Within ML-r2SCAN+rVV10, CsLa4CdBiS9 in Cmcm (remark: without LO-TO splitting) is found to have a top zone-centre optical mode of 325 cm-1.
melt-quenched amorphous SiScOxNy (Si:Sc = 82:18, O:N = 78:22) was studied in ML-r²SCAN (remark: a learned potential made the glass), where its estimated bandgap with tail states equals 3.38 eV.
the I impurity in Mo at T = 500 K was studied in ML-r²SCAN, where its ΔG_seg at grain boundaries equals -1.76 eV.
Within ML-r²SCAN, Ga2Ni2In in C2/c is found to have an estimated bandgap energy of 0.00 eV.
Within ML-r²SCAN, the Ge–Y antisite pair in Y5Ge2S12 in C2/m (charge: 0) is found to have a site-exchange energy for two neighboring atoms of 1.53 eV.
A neutral Cr vacancy in Cr3Si in Pm-3n (Cr-rich) was studied in ML-r²SCAN, where its ΔEf equals 1.92 eV.
A (114)-oriented surface of Sr3Rh4Ge4 in Immm was studied in ML-r²SCAN, where its work function φ equals 3.40 eV.
the interface of PbHf0.25Ge0.75O3 with AgSbO3, strained to KTaO3 (001) was studied in an ML model of a dielectric-dependent hybrid + SOC (remark: this method failed a lab check), where its barrier height for holes going from PbHf0.25Ge0.75O3 to AgSbO3 equals 0.12 eV.
KSrLuV2O8 in R3m was studied in ML-G0W0 with spin-orbit coupling, where its estimated bandgap energy equals 5.71 eV.
an Ir(001) coating on PtCoO2(01−12) (delafossite structure) was studied in ML-r2SCAN+rVV10 (remark: this method failed a lab check), where its ideal work of separation equals 2.94 J/m².
YRhGa5 in P4/mmm was studied in ML-r²SCAN, where its estimated bandgap energy equals 0.00 eV.
Ba6ScAlN6 in Pnma was studied in ML-r²SCAN, where its ε∞ equals 6.56.
Within ML-r²SCAN, Zr6Cu9Ag6O19 in I4mm is found to have a shear modulus G of 32.1 GPa.
Within ML-HSE06, CuMnTiSe4 in Imma is found to have an estimated bandgap energy of 0.00 eV.
Within ML-r²SCAN, La3Pd in C2/m is found to have a resistivity ρ at 300 K of 146 uOhm cm.
Within ML-vdW-DF-cx, Ag2MoS4 in Fddd is found to have an estimated bandgap energy of 0.50 eV.